Predictions of a model fitted to DFT.

CrO2F2 (chromyl fluoride) (space group P2_1/c), (10-1)-oriented surface | ML-r2SCAN+rVV10 | surface energy 0.19 J/m²
Fe4NiSi3(111) (space group I4/mcm) | ML-PBEsol | surface energy 2.42 J/m²